Predictions of a model fitted to DFT:

an ML model of the study of adsorption in HSE06+D4 (starting from r2SCAN's structures) gives a (301)-oriented surface of Sc₄Si₂S (I4/mmm) an E_ads of H₂O (HSE06+D4) of -1.18 eV.
ML-r2SCAN+rVV10 gives cubic SrF₂(111)/orthorhombic InPO₄(011) (remark: this method failed a lab check) a W_sep of 0.83 J/m².
ML-DFT (r2SCAN) predicts that DyPtAs (P6₃/mmc) has a modulus of elasticity in shear of 47.8 GPa.
ML-DFT (r2SCAN) gives SnZr3O8 (P3221) a clamped-ion permittivity ε∞ computed with the r2SCAN functional of 4.68.
ML-G0W0 with spin-orbit coupling gives ordered Hg₀.₂₅Zn₀.₇₅GaPTe (Pm) a predicted energy band gap of 1.32 eV.
ML-DFT (r2SCAN) predicts that Mn in Co at 850 K has a Gibbs energy of GB segregation of -0.25 eV.
ML-r2SCAN+rVV10 predicts that Al₀.₅₆H₀.₄₄ glass (density 1.772 g/cm³) (remark: a learned potential made the glass) has an E-modulus of 60 GPa.
ML-r2SCAN on a learned potential's paths gives lanthanum interstitial migration in LaScC₂ (Pm) (path: the easiest) a diffusion barrier of 0.71 eV.
ML-DFT (r2SCAN) predicts that NbAl3 on Ga2AsSb(110) has a γ_int of 1.28 J/m².
ML-DFT (r2SCAN) gives Rb₂MgC₂ (P4₁22) a predicted energy band gap of 0.00 eV.
ML-HSE06 on a learned potential's paths predicts that Na migration by the vacancy mechanism in Na2Ho2B2SO10 (P21/c) (charge: 1, path: the easiest) has a diffusion barrier of 0.63 eV.
ML-r2SCAN+U predicts that Fe4O3F5 (Cmcm) (at 300 K) has a κL (isotopically pure) of 6.9 W/m·K.
ML-r2SCAN+rVV10 predicts that Ga₀.₃₆Ge₀.₃₅In₀.₂₉O₁.₆₈ glass (remark: a learned potential made the glass) has a material density of 5.42 g cm⁻³.
ML-r2SCAN+rVV10 with HSE06 band edges predicts that monolayer SnO on Ti(0001) (remark: this method failed a lab check) has an n-type Schottky barrier height of 1.63 eV.
ML-r2SCAN+rVV10 with HSE06 band edges gives the 1L α-In₂Se₃ (octahedral In down)/Cu(100) interface (remark: this method failed a lab check) an n-type Schottky barrier height of -0.44 eV.
ML-HSE06 with spin–orbit coupling gives the Hg₀.₀₆₂₅Mg₀.₉₃₇₅Se/CdS₀.₉₃₇₅Te₀.₀₆₂₅ interface grown on InAs(110) (remark: this method failed a lab check) a valence band discontinuity ΔEv (positive if higher in Hg₀.₀₆₂₅Mg₀.₉₃₇₅Se) of -0.41 eV.
ML-r2SCAN+rVV10 with HSE06 band edges predicts that the Sr-terminated orthorhombic perovskite-structured SrHfO₃(010)/CoAl(110) interface has an n-type Schottky barrier height of 2.54 eV.
ML-r2SCAN+U predicts that Mn2CrSbO6 (R32) has a predicted energy band gap of 1.93 eV.
ML-DFT (r2SCAN) gives a (100)-oriented surface of Y₁₂Al₇P (I4/mcm) a work function Φ of 3.33 eV.
ML-DFT (r2SCAN) gives Zr₃Sn₂N₂ (R3̄m) an E_f of -1.16 eV/atom.
ML-DFT (r2SCAN) predicts that a (301)-oriented surface of Nd₂Cd₂Te₄Au₂O₁₅ (P1̄) (remark: 4f levels left out) has an ionization potential (IP) of 5.55 eV.
ML-r2SCAN+U gives a (0001)-oriented surface of YNiNpO₆ (P3̄1c) a surface formation energy of 0.84 J/m².
ML-DFT (r2SCAN) predicts that a (101)-oriented surface of CdSrScGaSnO₃ (P4/nmm) has a work function Φ of 3.30 eV.
an ML model of the study of a defect (r2SCAN, against HSE06's band edges) gives a Sᵢ center in CaF₂ (Pnma) (remark: further charges may be stable) a defect formation energy at mid-gap under the most favorable growth conditions of 5.39 eV.
ML-r2SCAN+rVV10 gives I4/mcm Mo2B(211) on P6/mmm ThNi2(0001) (remark: this method failed a lab check) a W_sep of 4.56 J/m².
ML-DFT (r2SCAN) gives a (121)-oriented surface of NbPtAs (Pnma) a surface formation energy of 1.12 J/m².
ML-DFT (r2SCAN) gives Mg₃Ta₂O₈ (Cmce) a modulus of elasticity in shear of 59 GPa.
ML-DFT (r2SCAN) gives Sc5RuPd4 (P4/mmm) a Drude plasma energy ħΩ_p of 5.17 eV.
ML-DFT (r2SCAN) predicts that Pt₃Cu₃Zn₂ (Pmmm) has a predicted energy band gap of 0.00 eV.
ML-r2SCAN with hybrid band edges predicts that amorphous Ta0.8Si0.2O2.4 on Ge (remark: a learned potential made the glass; this method failed a lab check) has a conduction-band offset ΔEc (barrier for electrons) of 1.74 eV.
ML-r2SCAN with HSE06's shift predicts that amorphous Hf58Ca42 oxynitride with 35% N (remark: a learned potential made the glass; this method failed a lab check) has a predicted Tauc band gap of 3.57 eV.
ML-DFT (r2SCAN) gives Al₀.₇₆B₀.₁₅Si₀.₀₉O₁.₅₄ glass (remark: a learned potential made the glass) a static relative permittivity of 7.34.